A fitted model's guesses for materials that may not exist (not first-principles results):

copper(100) (Fm-3m) on top of Mg4Nb2O9(0001) (P-3c1)
functional: ML-r2SCAN+rVV10 with HSE06 band edges
remark: this method failed a lab check
n-type barrier height: 1.9 eV